These calculated values have been blurred a little, so none is exact

| compound | symmetry | case | functional | remark | transition level ε(-4/-5) measured from the VBM [eV] |
|---|---|---|---|---|---|
| hafnia | Pca21, #29 | tantalum at the hafnium position | approximate HSE06 | some electrons of Ta_Hf(-4) may be the host's own; some electrons of Ta_Hf(-5) may be the host's own; Ta_Hf(-5) may not be converged | 6.03 |